Calculated results with some random noise added

At the approximate HSE06 level, a nearest-neighbor pair of N in place of one O atom and Mg at an Al site in rhombohedral LaAlO3 in R-3c shows a pair binding energy at total charge +4 of 1.44 eV.
According to approximate HSE06, migration of interstitial He in Y2O3 in Ia-3 (bixbyite, charge 0) has a migration barrier (in all three dimensions) of 0.6 eV.